Properties predicted by machine learning (not first-principles results):

Calculations on glassy Nb0.8Zr0.1B0.07Hf0.03 with ML-r²SCAN (remark: a learned potential made the glass) yield a per-atom formation energy of 0.1 eV per atom.

Calculations on Sr3V2AgIn3 (space group P-62m, #189) with ML-r²SCAN yield a shear modulus of 23 GPa.

Calculations on GaO1.29N0.14 on top of single-layer MoSe2 with ML-r2SCAN with hybrid band edges (remark: a learned potential made the glass; this method failed a lab check) yield a CBO (Ga1O1.29N0.14 relative to MoSe2) of -0.3 eV.

With ML-DD-RSH-CAM, we obtain for a native Ge interstitial (Ge_i) in olivine magnesium orthogermanate (remark: further charges may be stable) a (+/0) charge transition level above the VBM of 5.9 eV.

With ML-r2SCAN with HSE06 band edges, we obtain for a Cl dopant on an O site (Cl_O) in Li5TaO5 (space group C2/m, #12) (growth conditions most conducive to defect formation) (remark: further charges may be stable) a midgap formation energy of 0.4 eV.

Calculations on the (10-1) surface of SrCa3Ag (space group P21/m) with ML-r²SCAN yield a work function φ of 2.7 eV.

Calculations on a HfRu/Ge(110) Schottky junction with ML-r²SCAN yield an interfacial energy σ of 1.0 J m⁻².

With ML-r²SCAN, we obtain for a dilute Ge solute in Y (space group Im-3m) an E_sol relative to the pure solute element of -1.3 eV.

Calculations on HfNiAl (space group P-62m, #189) with ML-r²SCAN yield a resistivity ρ at 300 K of 48 μΩ-cm.

Calculations on Y5Pd2Te (space group I4/mcm, #140) with ML-r²SCAN yield a resistivity ρ at 300 K of 154 μΩ-cm.

With ML-r²SCAN, we obtain for the (110) facet of ordered Ga0.5Al0.5Sb (space group I-42d, #122) an ionization potential (IP) of 4.9 eV.

With ML-r²SCAN, we obtain for BaSi (space group Cmcm) a resistivity ρ at 300 K of 64 μΩ-cm.